| Formula | Symmetry | Method | Result |
|---|---|---|---|
| BaMg2Zr9Sn6 | Cmmm | ML-r²SCAN | second-order elastic constant C13 49 GPa |
| Be6Co3Ni14Ge2Bi3As2 | P3m1 | ML-r²SCAN | net magnetization 0.001 μB per atom |
| Au4CO4 | P42/n | ML-r²SCAN | binding energy of the electron polaron 27 meV |
| PdGa2Se4 | P42/mnm | ML-HSEsol | predicted direct band gap 2.07 eV |
| Rb2RaSb2O7 | I4/mmm | ML-r2SCAN shifted to the HSE06 gap | n(E ⊥ c) at 589 nm 1.95 |
| HfCu2BRuRh | P-3m1 | ML-r²SCAN | reflectivity at 633 nm 54.2 % |
| Ag2SeF6 | P42/mnm | ML-r²SCAN | cohesive energy 3.00 eV/atom |
| LaYSbMg | F-43m | ML-r²SCAN | R at the reflectance dip 40.1 % |
| ScTh3C4 | Pm-3m | ML-r²SCAN | D_calc 9.4 g/cm3 |
| Ba2ZnN | P-3 | ML-r²SCAN | g(EF) 0.446 per eV per atom |
| C12H12F2O4S2 | C2/c | ML-r2SCAN+rVV10 shifted to the HSE06 gap | ideal PCE at 0.5 μm absorber thickness (direct transitions only) 0.2 % |
| Sc3CoBi2O9 | R3c | ML-r2SCAN+U | average phonon frequency 325 cm⁻¹ |
| KGaThBr6 | P-31c | ML-r2SCAN+rVV10 shifted to the HSE06 gap | ideal PCE at 0.5 μm absorber thickness (direct transitions only) 0.0 % |
| LaSbO4 | I41/a | ML-r²SCAN | conduction-band effective mass parallel to the ab plane 0.49 m_0 |
| Ba8AlIn3Re4O24 | P4mm | ML-r²SCAN | interband ε2 averaged over 800–2500 nm 2.4 |
| Rh4Zn2YSi | P4/mmm | ML-r²SCAN | tensile modulus 191 GPa |